Properties predicted by machine learning (not calculations)

P41212 SiO2(100) on F-43m SiC(110)
functional: ML-r²SCAN+rVV10
interface dipole: 0.90 eV

Fm-3m PbS(100) on Fddd SrN6(001)
functional: ML-r²SCAN+rVV10
interface dipole: -0.38 eV

R-3m TlBiS2(10-14) on P-4m2 Si3Ge(112) [diamond structure (110)]
functional: ML-r²SCAN+rVV10
interface dipole: -0.87 eV

tetragonal V5Si3 (110)/cubic PbSe (100) stack
functional: ML-r²SCAN+rVV10
interface dipole: 0.02 eV

cubic SrF2 (110)/tetragonal Ba2PbO4 (112) stack
functional: ML-r²SCAN+rVV10
interface dipole: -0.65 eV

cubic RbBr (100)/TiO2 (101) [P42/mnm] stack
functional: ML-r²SCAN+rVV10
interface dipole: -1.02 eV

P-3m1 HfSe2(0001) on P42/mbc SeO2(100)
functional: ML-r²SCAN+rVV10
interface dipole: 0.09 eV

tetragonal Zn3P2 (100)/orthorhombic Sr2In2O5 (100) stack
functional: ML-r²SCAN+rVV10
interface dipole: 0.29 eV